Estimates, from a fitted model

For each compound: ML-estimated formation energy [eV per atom]; ML-estimated melting point [K]; ML-estimated Young's modulus [GPa]; ML-estimated θ_D [K]; ML-estimated bulk modulus K [GPa]
AlCrHgSe4: -0.71 1192 55 196 42
ZnCl1.99Br0.01: -1.44 622 22.0 187 17
H7C2SNO5: -0.83 389 22.9 317 18
Co2Ir: 0.01 1836 309 406 250
IrI3 (C2/m): -0.22 819 32.7 125 22
Ba4K3C3O9F5 (P63mc): -2.82 1229 52 290 46
DyTi2: -0.02 1576 72 247 71
RbGdF4: -3.96 1237 62 280 53
KBaSnF5: -3.18 915 43.2 241 30
Hf5Ga0.1325Si0.3975Sn3 (P6_3/mcm): -0.59 2093 171 267 120
Cr2SeO2: -1.76 1818 159 426 120
Na6Ge2O7: -2.03 1290 68 419 54
SnTe6S13: -0.06 620 29.7 184 19
In12Mo: -0.02 560 44.3 149 48
Ta5P4: -0.84 2307 266 369 180
Ga3Pt: -0.47 900 123 279 120
Zr2Ge3: -0.77 1828 194 409 120
O2Al3: -2.18 1614 199 695 130
C3N: 0.19 1065 84 520 40
Ag2PdF6: -1.32 670 30.0 193 36
KAlS2: -1.56 1266 30.7 262 27
BaCuO2 (R-3m): -1.86 1632 100 320 90
Rb2TiI6: -1.26 762 14.9 109 12
PrIn3As2P2: -0.62 1274 79 264 65
RbIBr2: -1.12 522 12.3 108 9
K2AlI5Cl6: -1.15 443 11.5 119 11
Cd3ICl9: -0.98 619 22.1 156 19
Li24Mn2Ge3S20: -1.31 1230 59 396 43
FeAs2O4: -1.42 929 56 306 47
EuBr2: -2.38 1044 32.5 162 29
CoIr3: 0.01 2115 436 386 310
GdAuSi2: -0.65 1616 135 307 110